Machine-learning estimates for materials that may not exist.

chromium(V) fluoride (space group P2₁)
functional: ML-r²SCAN+U+rVV10
shear modulus: 11 GPa

As4 N2 Ni3 Sr12 (space group R3̄m)
functional: ML-r²SCAN
shear modulus: 26 GPa

Y5Bi6 (space group Cmmm)
functional: ML-r²SCAN
shear modulus: 26 GPa

Au1 Gd3 La4 Pd7 (space group P6̄)
functional: ML-r²SCAN
shear modulus: 22 GPa